Machine-learning estimates, not calculations

α-Al2O3 [R-3c], interstitial Co next to interstitial Mn; surrogate HSE06; complex binding energy for EF at the CBM (energy released on pairing): 0.7 eV
monoclinic zirconium(IV) oxide, Nb–N complex (Nb_Zr–N_i); ML-HSE06; complex binding energy for Nb_Zr⁰ + N_i²⁻ -> (Nb_Zr–N_i)²⁻ (energy released on pairing): 0.35 eV